Machine-learning estimates, not calculations

Task: estimate the estimated r2SCAN+rVV10 result for I-4 ZnGa<sub>2</sub>Se<sub>4</sub> (100)/P6<sub>3</sub>mc GaN (11-20).
Answer: separation work 0.42 J/m²

Q: What does estimated r2SCAN+rVV10 give for Pnma ZrGe(010) on Fm-3m ErAs(100)?
A: The separation work is 1.57 J/m².

Task: estimate the estimated r2SCAN+rVV10 result for P4/mbm KAlF<sub>4</sub> (001)/P6<sub>3</sub>mc GaN (10-10).
Answer: separation work 0.36 J/m²

Q: What does estimated r2SCAN+rVV10 give for P-4m2 AlGaAs2(112) [zincblende (110)] on Pnma SrSnO3(001)?
A: The separation work is 1.74 J/m².

Task: estimate the estimated r2SCAN+rVV10 result for Fm-3m Al (110)/I-42m Cu<sub>2</sub>HgSiTe<sub>4</sub> (110) (remark: this method failed a lab check: work of separation).
Answer: separation work 0.97 J/m²

Task: estimate the estimated r2SCAN+rVV10 result for P6<sub>3</sub>/mcm Ti<sub>5</sub>Si<sub>3</sub> (10-10)/Ama2 Sr<sub>2</sub>SnS<sub>4</sub> (010) (remark: this method failed a lab check: work of separation).
Answer: separation work 2.8 J/m²

Q: What does estimated r2SCAN+rVV10 give for Pm-3m Ti3AlC(111) on Fm-3m TbTe(100)?
A: The separation work is 1.89 J/m².

Task: estimate the estimated r2SCAN+rVV10 result for Fm-3m NiSi<sub>2</sub> (110)/Pm-3m VIr<sub>3</sub> (111).
Answer: separation work 4.19 J/m²

Q: What does estimated r2SCAN+rVV10 give for P6<sub>3</sub>/mmc Be (0001)/I4/mcm Ta<sub>2</sub>B (101)?
A: The separation work is 4.55 J/m².

Q: What does estimated r2SCAN+rVV10 give for Im-3m W (110)/Fm-3m Na<sub>2</sub>O (110) (remark: this method failed a lab check: work of separation)?
A: The separation work is 1.61 J/m².

Q: What does estimated r2SCAN+rVV10 give for Fm-3m TiN (100)/I4/mcm CsN<sub>3</sub> (112) (remark: this method failed a lab check: work of separation)?
A: The separation work is 1.12 J/m².

Task: estimate the estimated r2SCAN+rVV10 result for Pm-3m NdHg (111)/R-3m KLaTe<sub>2</sub> (0001) (remark: this method failed a lab check: work of separation).
Answer: separation work 0.54 J/m²

Q: What does estimated r2SCAN+rVV10 give for Fm-3m Na2Se(111) on F-43m CdTe(111)B?
A: The separation work is 0.64 J/m².

Task: estimate the estimated r2SCAN+rVV10 result for Pm-3n Mo<sub>3</sub>Ge (110)/Fm-3m Pt (110).
Answer: separation work 6.33 J/m²

Task: estimate the estimated r2SCAN+rVV10 result for P6<sub>3</sub>/mmc Ti (0001)/I4/mmm NbPd<sub>3</sub> (001).
Answer: separation work 5.11 J/m²

Task: estimate the estimated r2SCAN+rVV10 result for P42/mnm RuO2(101) on I-4 InPS4(100) (remark: this method failed a lab check: work of separation).
Answer: separation work 0.6 J/m²

Task: estimate the estimated r2SCAN+rVV10 result for the Al<sub>2</sub>O<sub>3</sub> (11−20) (corundum structure)/CuAu (101) interface (remark: this method failed a lab check: a work of adhesion's change between two substrates).
Answer: ideal work of separation (W<sub>sep</sub>) 1.23 J/m²

Q: What does estimated r2SCAN+rVV10 give for P6/mmm YSi<sub>2</sub> (10-11)/R-3m Bi<sub>3</sub>Se<sub>4</sub> (0001)?
A: The separation work is 0.78 J/m².

Q: What does estimated r2SCAN+rVV10 give for P4/nmm ZrS (001)/P6<sub>3</sub>mc AlN (11-20) (remark: this method failed a lab check: work of separation)?
A: The separation work is 0.59 J/m².

Q: What does estimated r2SCAN+rVV10 give for P2<sub>1</sub>/m Bi<sub>2</sub>In<sub>4</sub>S<sub>9</sub> (001)/Pa-3 SrN<sub>2</sub>O<sub>6</sub> (110)?
A: The separation work is 0.37 J/m².

Q: What does estimated r2SCAN+rVV10 give for Fm-3m La (111)/P-3m1 CaCd<sub>2</sub>As<sub>2</sub> (0001) (remark: this method failed a lab check: work of separation)?
A: The separation work is 1.85 J/m².

Task: estimate the estimated r2SCAN+rVV10 result for P4/mmm TiAl (101)/R-3m NaInSe<sub>2</sub> (10-14) (remark: this method failed a lab check: work of separation).
Answer: separation work 1.43 J/m²

Task: estimate the estimated r2SCAN+rVV10 result for Cmcm HfSi<sub>2</sub> (010)/Pm-3m Cu<sub>3</sub>Au (100).
Answer: separation work 4.39 J/m²

Task: estimate the estimated r2SCAN+rVV10 result for Fm-3m Ag (111)/I4/mmm SnF<sub>4</sub> (001) (remark: this method failed a lab check: work of separation).
Answer: separation work 0.43 J/m²

Q: What does estimated r2SCAN+rVV10 give for P213 PdGa(100) on I-42d CuPN2(110) (remark: this method failed a lab check: work of separation)?
A: The separation work is 1.65 J/m².

Task: estimate the estimated r2SCAN+rVV10 result for Im-3m Li (100)/P2/c YTaO<sub>4</sub> (010) (remark: this method failed a lab check: work of separation).
Answer: separation work 0.94 J/m²

Q: What does estimated r2SCAN+rVV10 give for Cmcm CaTi<sub>2</sub>O<sub>4</sub> (001)/C2/m Lu<sub>2</sub>Si<sub>2</sub>O<sub>7</sub> (110) (remark: this method failed a lab check: work of separation)?
A: The separation work is 1.77 J/m².

Task: estimate the estimated r2SCAN+rVV10 result for Pa-3 RuTe<sub>2</sub> (111)/P-42<sub>1</sub>m BaTe<sub>3</sub> (100).
Answer: separation work 1.04 J/m²

Task: estimate the estimated r2SCAN+rVV10 result for P2<sub>1</sub>3 PtAl (110)/Pm-3m ScPt<sub>3</sub> (111).
Answer: separation work 3.32 J/m²

Q: What does estimated r2SCAN+rVV10 give for C2/m TaSb<sub>2</sub> (20-1)/Fm-3m LaS (100)?
A: The separation work is 1.47 J/m².

Task: estimate the estimated r2SCAN+rVV10 result for Pm-3m MgPd (110)/R-3m PtCoO<sub>2</sub> (0001).
Answer: separation work 4.58 J/m²

Q: What does estimated r2SCAN+rVV10 give for R-3m RbTmS2(0001) on Fm-3m KI(110)?
A: The separation work is 0.25 J/m².